Task: estimate the ML-r2SCAN shifted to the HSE06 gap result for K4BaSe3O12 in Im-3m.
Answer: reciprocal dispersive power 52

Q: What does ML-r2SCAN shifted to the HSE06 gap give for Cd₇ZnTi₄O₁₆ in C2/m?
A: The reciprocal dispersive power is 22.